Machine-learning estimates, not calculations

When CuInS2(101) with a Pt(111) overlayer is calculated with ML-predicted r²SCAN+rVV10 (remark: this method failed a lab check: work of separation), the interface separation energy is 1.69 J/m^2.